Surrogate-model predictions

Calculations on Re on the Zr sublattice and substitutional Cu on the Zr site side by side in monoclinic ZrO2 with ML-estimated HSE06 yield a complex binding energy, Cu_Zr(-3) + Re_Zr(0) → Cu_Zr–Re_Zr(-3) of 0.31 eV.

With ML-predicted HSE06, we obtain for the 1NN complex of a single H interstitial with the Re-on-Zr substitution in Hf0.5Zr0.5O2 in hafnia's polar orthorhombic form, with Hf and Zr in alternate (001) planes a fixed-charge binding energy for Re_Zr(-4) + H_i(-1) → Re_Zr–H_i(-5) of -0.08 eV.

Calculations on B substituting for Cu next to P substituting for Cu in cuprite Cu2O with estimated HSE06 yield a binding energy of the 0 complex of 0.46 eV.

Calculations on Cu on Ge's site next to F on O's site in rutile GeO2 (P42/mnm) with ML-predicted HSE06 yield an association energy for Cu_Ge(-2) + F_O(+1) → Cu_Ge–F_O(-1) of 1.62 eV.

With ML-HSE06, we obtain for Cr at an interstitial site next to one Na atom in place of a host Zn atom in wurtzite ZnO a binding energy (positive if they attract) (Na_Zn(-1) + Cr_i(+2) → Na_Zn–Cr_i(+1)) of 1.46 eV.

Calculations on Be on Hf's site next to Ta on Hf's site in monoclinic HfO2 (P21/c) with ML-estimated HSE06 yield a complex binding energy for total charge +1 of 0.32 eV.

With ML-estimated HSE06, we obtain for Ag on Ga's site next to B on Zn's site in InGaZnO4 (P2/m) (an ordered alloy) a complex binding energy for total charge +2 of 0.33 eV.

With estimated HSE06, we obtain for N occupying one Ge site as a nearest neighbour of Bi on the Ge sublattice in germanium a reaction energy gain for Bi_Ge(+1) + N_Ge(-1) → Bi_Ge–N_Ge(0) of 1.32 eV.

With ML-predicted HSE06, we obtain for the first-neighbour pair formed by C at an interstitial site and C on the Si sublattice in alpha-quartz SiO2 (P3221) a binding energy in the neutral charge state of 2.35 eV.

With ML-HSE06, we obtain for the Fe_Mo-P_S complex in bulk 2H-MoS2 a binding energy (positive if they attract) (Fermi level at the valence band's top) of 0.15 eV.

Calculations on Al at an O site paired with substitutional Sn on the Al sublattice in θ-Al2O3 with ML-estimated HSE06 yield a binding energy (positive if they attract) (Al_O(-1) + Sn_Al(0) → Al_O–Sn_Al(-1)) of 2.1 eV.

Calculations on Ge on In's site next to Sc on In's site in bixbyite In2O3 with ML-predicted HSE06 yield a binding energy (attraction positive) for Ge_In(+1) + Sc_In(+1) → Ge_In–Sc_In(+2) of -0.05 eV.

With ML-estimated HSE06, we obtain for an empty Si lattice site adjacent to Cl substituting for Si in 3C-SiC a binding energy evaluated at the valence band's top of 1.05 eV.

With ML-estimated HSE06, we obtain for a complex of the Si interstitial and substitutional Mg on the Hf site at nearest-neighbour separation in hafnon (HfSiO4) a binding energy with pair and constituents neutral of 10.54 eV.

Calculations on In substituting for Ga with Si at a site normally held by O as its nearest neighbour in beta-Ga2O3 with estimated HSE06 yield a pair binding energy (In_Ga(0) + Si_O(0) → In_Ga–Si_O(0)) of -0.02 eV.

Calculations on Nb at a Ti site paired with Si at an O site in rutile (TiO2) with ML-predicted HSE06 yield a binding energy of the -1 complex of 0.25 eV.

With ML-estimated HSE06, we obtain for Br at a site normally held by Te directly beside one H atom in an interstitial position in ZnTe (F-43m) a binding energy for all-neutral constituents of 3.07 eV.

Calculations on a nearest-neighbor pair of a Zn atom occupying a Ga site and W on the Ga site in wurtzite GaN with ML-predicted HSE06 yield a binding energy of the 0 complex of 0.58 eV.

With surrogate HSE06, we obtain for the 1NN complex of the Nb_Zn substitutional defect with Cd occupying one Zn site in zinc-blende ZnS a complex binding energy for total charge -1 of 0.1 eV.

With ML-predicted HSE06, we obtain for a single B atom replacing Zr directly beside Y substituting for Zr in ZrSiO4 (I41/amd) a fixed-charge binding energy for B_Zr(0) + Y_Zr(-1) → B_Zr–Y_Zr(-1) of 0.45 eV.

With ML-estimated HSE06, we obtain for one Mg atom in place of a host Sn atom directly beside an extra Fe atom between lattice sites in romarchite (SnO) a E_B (neutral) of 1.92 eV.

With ML-predicted HSE06, we obtain for the nearest-neighbour configuration of substitutional F on the As site and one Ge atom in place of a host In atom in CuAu-type InGaAs2 (an ordered alloy) a binding energy with pair and constituents neutral of 0.53 eV.

With surrogate HSE06, we obtain for Ca at a site normally held by Y next to Ti at a site normally held by Y in C-type Y2O3 a E_B (neutral) of 3.6 eV.

Calculations on the 1NN complex of one La atom in place of a host Sc atom with a single Co interstitial in cubic Sc2O3 (Ia-3) with ML-estimated HSE06 yield a binding energy in the neutral charge state of 0.3 eV.

Calculations on one Ti atom in place of a host Zn atom immediately neighbouring As substituting for Se in zinc-blende ZnSe (F-43m) with ML-estimated HSE06 yield a binding energy (positive if they attract) (As_Se(-1) + Ti_Zn(0) → As_Se–Ti_Zn(-1)) of 0.2 eV.

Calculations on Ga at an In site next to a P atom occupying an In site in zinc-blende InP (F-43m) with ML-estimated HSE06 yield a fixed-charge binding energy (q = 0) of 0.09 eV.

With ML-predicted HSE06, we obtain for the Ga_Be substitutional defect with Ta occupying one Be site as its nearest neighbour in wurtzite BeO an association energy for Ga_Be(+1) + Ta_Be(+2) → Ga_Be–Ta_Be(+3) of -1.3 eV.

Calculations on the Mn_Al-Sn_Al complex in wurtzite AlN (P63mc) with surrogate HSE06 yield a binding energy with the Fermi level at the valence band's top of -1.05 eV.

Calculations on substitutional Y on the Si sublattice beside a Hf_Si substitution in β-Si3N4 with estimated HSE06 yield an association energy for Hf_Si(0) + Y_Si(0) → Hf_Si–Y_Si(0) of 0.24 eV.

With surrogate HSE06, we obtain for the Zr-on-Al substitution and substitutional Si on the Al site side by side in cubic AlAs a binding energy in the neutral charge state of 0.53 eV.

Calculations on a Mn_i interstitial beside interstitial Mn in diamond cubic Si (Fd-3m) with ML-estimated HSE06 yield a binding energy with the Fermi level at the conduction band's bottom of 1.13 eV.

Calculations on C on S's site next to P on W's site in bulk 2H-WS2 with estimated HSE06 yield a fixed-charge binding energy (q = -2) of -0.53 eV.